ML-r2SCAN+U gives Y3Al3Ru2O12 (Ia-3d) (at 300 K) a lattice thermal conductivity without isotope scattering of 6.3 W/m-K. ML-r2SCAN+rVV10 gives the yttrium zirconium scandium carbide Y9Zr4Sc3C16 (Pm, No. 6) a predicted E_gap of 0.00 eV. ML-r2SCAN predicts that the (321) surface plane of hafnium osmium antimonide Hf10OsSb5 (I422, No. 97) has a workfunction of 3.85 eV. ML-r2SCAN+rVV10 with HSE06 band edges gives the polar orthorhombic hafnia-structured ZrO2(210)/La(111) interface a Schottky barrier Φn of 0.97 eV. ML-r2SCAN predicts that SbSi3 in contact with a-ZrO2 (remark: a learned potential made the glass) has a rigid work of separation of 1.41 J m-2. ML-r2SCAN+rVV10 predicts that Cd3TeSe2 (I-4m2, No. 119) (T/K = 300) has a lattice thermal conductivity without isotope scattering of 3.4 W/m-K. ML-r2SCAN+rVV10 gives WSe2(0001) on La10Si8O3(10-10) (remark: this method failed a lab check) a work per unit area to separate the interface into two free surfaces of 0.81 J m-2. ML-r2SCAN+rVV10 with HSE06 band edges predicts that ML MoTe2/NbSe2 (remark: this method failed a lab check) has a Schottky barrier Φn of 1.37 eV. an ML model of a dielectric-dependent hybrid with spin–orbit coupling gives the SrHfO3/KxAg1−xTaO3 (x = 0.5) interface, (001) orientation, at the in-plane lattice constant of LaLuO3 (remark: this method failed a lab check) a CBO (K0.5Ag0.5TaO3 relative to SrHfO3) of -2.30 eV. ML-r2SCAN gives the (102) surface of Hf2TiN4 (P2/m) an ionization potential (IP) of 4.65 eV. ML-r2SCAN+rVV10 predicts that the (211) surface plane of indium gallium sulfide In2GaS4 (Fd-3m, No. 227) has a workfunction of 4.62 eV. ML-r2SCAN gives KSbB2Se6 (Cc, No. 9) a static dielectric constant κ of 11.0.